# Values estimated by a neural network for materials that may not exist

the (2-1-16) Ca<sub>4</sub>Sc<sub>3</sub>Te<sub>2</sub>IrO<sub>16</sub> surface in No. 146 (from the bulk band edges) was studied in ML-DFT-r2SCAN, where its ionization energy equals 4.80 eV.
Within ML-DFT-HSE06, MgV<sub>4</sub>O<sub>20</sub>P<sub>4</sub> in No. 2 is found to have an estimated E<sub>g</sub> of 2.52 eV.
Within ML-r2SCAN+rVV10 with HSE06 band edges, a film of hafnium oxide (100) (P4<sub>2</sub>/nmc) on ErNiSb(110) (F-43m), coincidence cell 2 (remark: 4f levels left out) is found to have a barrier height for holes going from HfO<sub>2</sub> to ErNiSb of -4.51 eV.
Within ML-HSE06 + SOC, the interface of gallium antimonide with In<sub>0.125</sub>Ga<sub>0.875</sub>P<sub>0.875</sub>Sb<sub>0.125</sub>, pseudomorphic on AlP(001) (remark: this method failed a lab check) is found to have a barrier height for electrons going from GaSb to In<sub>0.125</sub>Ga<sub>0.875</sub>P<sub>0.875</sub>Sb<sub>0.125</sub> of 0.31 eV.
Within an ML model of a dielectric-dependent hybrid + SOC, SrZrO3/PbSnO3 on BiScO3(001) (remark: this method failed a lab check) is found to have a barrier height for electrons going from SrZrO<sub>3</sub> to PbSnO<sub>3</sub> of -1.83 eV.
Within ML-r2SCAN+rVV10, nickel dissolved at low concentration in Te in No. 12 is found to have a solution energy relative to the elemental solute of 0.07 eV.
Within ML-r2SCAN with hybrid band edges, a film of a-Hf<sub>0.7</sub>Nd<sub>0.3</sub>O<sub>1.85</sub> on gallium arsenide (remark: a learned potential made the glass; this method failed a lab check; 4f levels left out) is found to have a CBO (Hf<sub>0.7</sub>Nd<sub>0.3</sub>O<sub>1.85</sub> relative to GaAs) of 2.06 eV.
a-SiO<sub>2</sub> with a largely disordered TiTl metal gate was studied in ML-DFT-r2SCAN (remark: a learned potential made the glass; this method failed a lab check), where its effective workfunction Φ<sub>eff</sub> equals 3.87 eV.
V<sub>7</sub>Ca<sub>3</sub>Ba<sub>14</sub>N<sub>23</sub> in No. 115 was studied in ML-DFT-r2SCAN (remark: without LO-TO splitting), where its ω<sub>max</sub>(Γ) equals 885 cm^-1.
Within ML-DFT-r2SCAN, Pd<sub>8</sub>Fe<sub>2</sub>CdNbYb<sub>2</sub> in No. 8 is found to have a mean linear CTE at 300 K of 12.8 ppm/°C.
the (0001) TiGeO<sub>3</sub> surface in No. 182 was studied in ML-DFT-r2SCAN, where its ionization energy equals 5.70 eV.
Within ML-DFT-r2SCAN, ZnRb<sub>2</sub>F<sub>5</sub> in No. 123 is found to have an estimated E<sub>g</sub> of 0.27 eV.
Within ML-r2SCAN+U, CoFrF<sub>4</sub> in No. 2 is found to have an estimated E<sub>g</sub> of 2.56 eV.
Se<sub>26</sub>H<sub>34</sub>N<sub>2</sub>O<sub>4</sub>S<sub>4</sub> in No. 2 was studied in ML-r2SCAN+rVV10, where its estimated E<sub>g</sub> equals 1.69 eV.
La2GaSn8 in P4/mmm was studied in ML-DFT-r2SCAN, where its Drude plasma frequency equals 4.93 eV.
the (221) Ir<sub>4</sub>HfMg<sub>3</sub> surface in No. 51 was studied in ML-DFT-r2SCAN, where its WF equals 4.34 eV.
The (105) surface of VCu2Zn in P4/mmm was studied in ML-RPBE, where its CO adsorption energy (RPBE) equals -1.51 eV.
Within ML-DFT-r2SCAN, Cs<sub>3</sub>Gd<sub>6</sub>P<sub>12</sub>Pd<sub>6</sub>Ru<sub>2</sub> in No. 12 is found to have a Drude plasma frequency of 2.30 eV.
Within ML-r2SCAN+U, CaAgLiCl<sub>4</sub> in No. 74 is found to have an estimated E<sub>g</sub> of 4.05 eV.
Within ML-r2SCAN+rVV10, Pm-3m ZrRu(110) on P6/mmm MgB2(0001), fit 2 (remark: this method failed a lab check) is found to have a W<sub>sep</sub> of 5.46 J m-2.
Within ML-r2SCAN+rVV10 with HSE06 band edges, a film of HZO(001) (P-1) [baddeleyite (001)] on silver indium selenide (110) (I-42d) is found to have a barrier height for holes going from HfZrO<sub>4</sub> to AgInSe<sub>2</sub> of -2.45 eV.
Within ML-DFT-HSE06, the (11-2) Ba<sub>5</sub>Ge<sub>2</sub>N<sub>6</sub> surface in No. 12 (from the bulk band edges) is found to have an ionization energy of 2.50 eV.
Within ML-DFT-r2SCAN, the (100) IrAgO<sub>4</sub> surface in No. 2 is found to have a WF of 6.36 eV.
PdLaF<sub>6</sub> in No. 2 was studied in ML-DFT-r2SCAN, where its modulus of elasticity in shear equals 24.3 GPa.
a-Ti<sub>40</sub>La<sub>33</sub>Nb<sub>27</sub> was studied in ML-DFT-r2SCAN (remark: a learned potential made the glass; the modulus is about 15% above a fully relaxed glass's), where its Young's modulus E equals 44.1 GPa.
Sb<sub>4</sub>AlN<sub>4</sub> in No. 87 was studied in ML-DFT-PBEsol, where its estimated E<sub>g</sub> equals 0.00 eV.
V vacancy in Cu3VSe4 in Fmm2 was studied in ML-r2SCAN with HSE06 band edges (remark: further charges may be stable), where its E(0/-) - E<sub>VBM</sub> equals 0.64 eV.
a-HfO<sub>2</sub> with a Ta<sub>3</sub>Ag metal gate, interfacial oxygen 4.5 nm⁻² was studied in ML-DFT-r2SCAN (remark: a learned potential made the glass; this method failed a lab check), where its effective workfunction Φ<sub>eff</sub> equals 4.00 eV.
TaScO<sub>4</sub> in No. 109 was studied in ML-DFT-r2SCAN, where its hole effective mass equals 2.09 m₀.
Within ML-HSE06 + SOC, the interface of indium arsenide with Ga<sub>0.125</sub>Al<sub>0.875</sub>Sb, pseudomorphic on In<sub>0.625</sub>Al<sub>0.375</sub>As(001) (remark: this method failed a lab check) is found to have a barrier height for electrons going from InAs to Al<sub>0.875</sub>Ga<sub>0.125</sub>Sb of 1.13 eV.
Within ML-DFT-HSE06, Va<sub>Li</sub> in Mg<sub>2</sub>Li<sub>4</sub>GeSe<sub>2</sub> in No. 119 (remark: further charges may be stable) is found to have an E(0/-) - E<sub>VBM</sub> of 0.11 eV.
Within ML-HSE06 + SOC, the interface of Ga<sub>0.1875</sub>Al<sub>0.8125</sub>As with Mg<sub>0.0625</sub>Zn<sub>0.9375</sub>Se, pseudomorphic on GaAs(001) (remark: this method failed a lab check) is found to have a barrier height for electrons going from Al<sub>0.8125</sub>Ga<sub>0.1875</sub>As to Zn<sub>0.9375</sub>Mg<sub>0.0625</sub>Se of -0.23 eV.